Estimated by a model fitted to DFT

| compound | method | remark | result |
|---|---|---|---|
| Cu(001)/MoB(110) interface | ML-predicted r²SCAN+rVV10 | this method has passed no lab check, and failed one on pairs that react | separation work 3.3 J/m^2 |
| Pt(111)/Si-terminated RuSi(111) interface | ML-predicted r²SCAN+rVV10 | this method has passed no lab check, and failed one on pairs that react | separation work 4.3 J/m^2 |
| cubic YPd3(100)/hexagonal Co(10-10) stack | ML-predicted r²SCAN+rVV10 | - | ideal work of separation (W_sep) 3.4 J/m^2 |
| Pm-3m Po(100) on Cmcm Fe3Al2Si4(021) | ML-predicted r²SCAN+rVV10 | - | ideal work of separation (W_sep) 1.4 J/m^2 |